Properties predicted by machine learning (not simulated directly).

crystal; space group; theory; elastic stiffness C13 [GPa]
Ta2Nb5Sn; I4/mmm; ML-DFT-r2SCAN; 140
Ag₃Pt₂NiSc₃; P-62m, No. 189; ML-DFT-r2SCAN; 100
ZnNiMg₁₄; R3, No. 146; ML-DFT-r2SCAN; 24
LaBaNi4Sn2; P-6m2; ML-DFT-r2SCAN; 33
Al₅V₃Ca₂; P-4m2, No. 115; ML-DFT-r2SCAN; 44
CuRb₅O₂Te; P4/mmm, No. 123; ML-r²SCAN+rVV10; 12
ordered Ca₆CrIn₀.₅Ga₀.₅; P-1, No. 2; ML-DFT-r2SCAN; 14
ZnFe₆P₄; Amm2, No. 38; ML-DFT-r2SCAN; 78
GaYN₂; Pna2₁, No. 33; ML-DFT-r2SCAN; 98
NbTaBaO₄; C2, No. 5; ML-r²SCAN+U; 83
AgCrCaP₂; I-4m2, No. 119; ML-DFT-r2SCAN; 53
LuHg2Si2; I4/mmm; ML-DFT-r2SCAN; 64
Ni6CaTe2; I4mm; ML-DFT-r2SCAN; 74
ordered CaRuGa₀.₅Al₁.₅; Cm, No. 8; ML-DFT-r2SCAN; 35
TiSb₂S₆; P6₃, No. 173; ML-r²SCAN+rVV10; 10
Ag14PdPb3Au6; Pmm2; ML-DFT-r2SCAN; 80
MnPtLa₂; P2₁/m, No. 11; ML-DFT-r2SCAN; 40
Mg2NbIr3; P63/mmc; ML-DFT-r2SCAN; 124
In₂Sr₄O; I4₁/amd, No. 141; ML-DFT-r2SCAN; 23
HgCr₂Sc₃; P4/mmm, No. 123; ML-DFT-r2SCAN; 53
ScGeTe4; Cmc21; ML-r²SCAN+rVV10; 17
AgTi2Se4; P2/m; ML-DFT-r2SCAN; 32
Sn₃AlPd₄Y₂; P-4m2, No. 115; ML-DFT-r2SCAN; 105
Mg3RhPt2In3; P-62m; ML-DFT-r2SCAN; 78
PdNiY₂C; P4/mmm, No. 123; ML-DFT-r2SCAN; 59
Ca₃La₂; Immm, No. 71; ML-DFT-r2SCAN; 10
WMgLu₂O₄N₂; P2₁, No. 4; ML-DFT-r2SCAN; 106
BaZnSbO₅H; P2₁2₁2₁, No. 19; ML-DFT-r2SCAN; 57
Rh₃Pd₄Bi₃Ag₂; P6, No. 168; ML-DFT-r2SCAN; 109
DyNaS₂; R-3m, No. 166; ML-DFT-r2SCAN; 26
BiPbLa₂; Cmcm, No. 63; ML-r²SCAN+rVV10; 38
C₄H₈MgO₆; P2₁/c, No. 14; ML-r²SCAN+rVV10; 22